Surrogate-model predictions

Calculations on Pnma Ni2Ge(001) on P63/mmc VP(10-10) with estimated r2SCAN+rVV10 yield a separation work of 3.18 J/m².

With estimated r2SCAN+rVV10, we obtain for Fm-3m Pd(111) with a Fd-3m LiZn(111) overlayer a separation work of 2.96 J/m².

Calculations on Pnnm PtO2(010) on Fm-3m MnS(100) with estimated r2SCAN+rVV10 yield a separation work of 1.63 J/m².

With estimated r2SCAN+rVV10, we obtain for Pnma YScO3(001) on Fm-3m NaCl(100) a separation work of 0.62 J/m².

With estimated r2SCAN+rVV10, we obtain for P63/mmc Li3As(0001) with a Fd-3m ScNi2(111) overlayer (remark: this method failed a lab check: work of separation) a separation work of 1.71 J/m².

Calculations on Pm-3m ScRh3(110) on Pm-3m MgAg(111) with estimated r2SCAN+rVV10 yield a separation work of 3.4 J/m².

With estimated r2SCAN+rVV10, we obtain for P6/mmm NdGa2(10-11) on Im-3m Na(110) a separation work of 1.11 J/m².

Calculations on Cmcm AgCuS(010) with a P63/mmc MoSe2(0001) overlayer with estimated r2SCAN+rVV10 yield a separation work of 0.27 J/m².

With estimated r2SCAN+rVV10, we obtain for P-3m1 CaCd2Sb2(0001) with a P6422 TaSi2(0001) overlayer (remark: this method failed a lab check: work of separation) a separation work of 1.71 J/m².

Calculations on Zn(0001) in contact with AlF3(10−10) with estimated r2SCAN+rVV10 (remark: this method failed a lab check: a work of adhesion's change between two substrates) yield an ideal work of separation (W_sep) of 0.2 J/m².

Calculations on R-3m LiPb(11-20) on Im-3m Cs(110) with estimated r2SCAN+rVV10 yield a separation work of 0.54 J/m².

With estimated r2SCAN+rVV10, we obtain for La(001) on Ni2Si(100) (Co2Si structure) (remark: this method has passed no lab check, and failed one on pairs that react) an ideal work of separation (W_sep) of 3.2 J/m².

With estimated r2SCAN+rVV10, we obtain for I4/mcm Ni2B(110) with a P-6m2 LiPd(10-10) overlayer a separation work of 3.22 J/m².

With estimated r2SCAN+rVV10, we obtain for P42/mnm MoO2(101) with a Fd-3m ScNi2(111) overlayer a separation work of 3.57 J/m².

With estimated r2SCAN+rVV10, we obtain for Sr(001) in contact with LiYF4(112) (remark: this method failed a lab check: a work of adhesion's change between two substrates) an ideal work of separation (W_sep) of 0.46 J/m².

With estimated r2SCAN+rVV10, we obtain for R-3 BaSnF6(10-10) with a Pm-3m FeNi3(100) overlayer (remark: this method failed a lab check: work of separation) a separation work of 0.55 J/m².

Calculations on P4/nmm InBi(001) with a R-3m LiPb(11-20) overlayer with estimated r2SCAN+rVV10 yield a separation work of 0.59 J/m².

With estimated r2SCAN+rVV10, we obtain for P-3m1 SrMg2Bi2(0001) with a P-3m1 Hf2N2S(0001) overlayer a separation work of 0.83 J/m².

Calculations on I-42d CuGaS2(110) on R-3m RbTmO2(10-14) with estimated r2SCAN+rVV10 yield a separation work of 0.76 J/m².

With estimated r2SCAN+rVV10, we obtain for Fm-3m PtSn2(111) with a P-3m1 NiTe2(0001) overlayer a separation work of 0.7 J/m².

Calculations on Pnma PtGe(001) with a Fm-3m Al(100) overlayer with estimated r2SCAN+rVV10 yield a separation work of 2.27 J/m².

With estimated r2SCAN+rVV10, we obtain for Fm-3m Ag(100) on P6/mmm AlB2(10-12) a separation work of 1.98 J/m².

With estimated r2SCAN+rVV10, we obtain for C2/c YNbO4(22-1) with a Cmc21 K2Se3(110) overlayer a separation work of 0.71 J/m².

Calculations on Fm-3m Li2Te(111) on P-4m2 Ga2AsP(100) [zincblende (110)] with estimated r2SCAN+rVV10 yield a separation work of 0.47 J/m².